{"compound": "RbHf4In6N8", "space_group": "P6_3mc", "method": "ML-PBEsol", "shear modulus [GPa]": 50}
{"compound": "KTaxNb1−xO3 (x = 0.5)/SrSnO3 heterojunction (substrate: BiScO3(001))", "method": "an ML model of a dielectric-dependent hybrid with spin–orbit coupling", "remark": "this method failed a lab check", "electron barrier from the first layer into the second [eV]": 0.50}
{"compound": "AlAs1−xPx (x = 0.25)/AlAs1−xSbx (x = 0.125) heterojunction (substrate: Ge(110))", "method": "ML-HSE06 with spin–orbit coupling", "remark": "this method failed a lab check", "hole barrier from the first layer into the second [eV]": -0.40}
{"compound": "Nd3MgHO5", "space_group": "Cmc2_1", "system": "(221) surface", "method": "ML-r2SCAN", "surface energy [J/m2]": 1.05}
{"compound": "IrSr–a-Al2O3 interface, interfacial oxygen 4.5 nm⁻²", "method": "ML-r2SCAN", "remark": "a learned potential made the glass", "unrelaxed work of separation [J/m²]": 2.19}
{"compound": "Na2YScS4", "space_group": "P2/m", "system": "V_S⁰ defect, S-rich growth conditions", "method": "ML-r2SCANh", "formation energy [eV]": 4.92}
{"compound": "Ta3Pd2", "space_group": "I4/mmm", "system": "(001) surface", "method": "ML-r2SCAN", "adsorption energy of H2O by r2SCAN [eV]": -0.37}
{"compound": "HfTiGe3P3N12", "space_group": "Imma", "method": "ML-r2SCANh", "remark": "without LO-TO splitting", "highest zone-center phonon [cm-1]": 1120}
{"compound": "BiIn3Se6", "space_group": "P21/m", "system": "Bi and In on each other's sites, charge: 0", "method": "ML-r2SCAN+rVV10", "energy to exchange two nearby atoms [eV]": 0.39}
{"compound": "Ga10Ba2O19", "space_group": "Cmc2_1", "method": "ML-HSE06", "predicted band gap [eV]": 4.40}
{"compound": "monolayer SnSe on PtTe2", "method": "ML-r2SCAN+rVV10 with HSE06 band edges", "remark": "this method failed a lab check", "electron barrier [eV]": 0.93}
{"compound": "In0.375Al0.3125Ga0.3125As/Al0.0625Ga0.9375As on MgS(110)", "method": "ML-HSE06 with spin–orbit coupling", "remark": "this method failed a lab check", "electron barrier from the first layer into the second [eV]": 0.04}
{"compound": "Si4Ni6Sn2P9Pd3", "space_group": "I-4m2", "method": "ML-r2SCAN", "shear modulus [GPa]": 60}
{"compound": "Mn3Ge", "space_group": "P63/mmc", "system": "(10-11) surface", "method": "ML-RPBE", "adsorption energy of N by RPBE [eV]": -1.06}
{"compound": "monoclinic BiVO4(010)/AlInAs2(112) [zincblende (110)] junction", "method": "ML-r2SCAN+rVV10", "remark": "this method failed a lab check", "work of separation [J/m²]": 0.91}
{"compound": "AgBi2InSe5", "space_group": "Cmc2_1", "system": "Sn_In defect", "method": "ML-r2SCAN with HSE06 band edges", "remark": "further charges may be stable", "transition level above valence band (+1/0) [eV]": 0.92}